Estimated by a model fitted to DFT

| Crystal | Method | Remark | Work of separation [J/m^2] |
|---|---|---|---|
| P-3m1 SrMg2Sb2(0001) on P4mm PbTiO3(100) | estimated r2SCAN+rVV10 | - | 1.34 |
| orthorhombic HfSi2(010)/tetragonal MoO2(001) junction | estimated r2SCAN+rVV10 | - | 3.82 |
| Pnma Pt2Ge3(201) on R-3m TlErS2(0001) | estimated r2SCAN+rVV10 | this method failed a lab check: work of separation | 0.48 |
| rhombohedral Th3N4(0001)/rhombohedral Ga3PO7(11-20) junction | estimated r2SCAN+rVV10 | - | 2.15 |
| hexagonal Sc5Si3(10-10)/L21 Co2FeAl(100) junction | estimated r2SCAN+rVV10 | - | 4.25 |
| C40 NbGe2(10-10)/tetragonal TiAl(110) junction | estimated r2SCAN+rVV10 | - | 2.85 |
| rutile IrO2(110)/h-YInO3(10-10) junction | estimated r2SCAN+rVV10 | this method failed a lab check: work of separation | 1.95 |
| orthorhombic MgGeN2(100)/wurtzite-stannite Cu2MgSiSe4(110) junction | estimated r2SCAN+rVV10 | - | 0.8 |
| tetragonal La2O2Te(101)/orthorhombic KAuO2(011) junction | estimated r2SCAN+rVV10 | - | 0.91 |
| P-3m1 PdTe2(0001) on Pm-3m TmAu(100) | estimated r2SCAN+rVV10 | - | 2.55 |
| hexagonal Co(10-10)/hexagonal YGa2(0001) junction | estimated r2SCAN+rVV10 | - | 3.16 |
| hexagonal NbSi2(0001)/hexagonal WB2(0001) junction | estimated r2SCAN+rVV10 | - | 5.24 |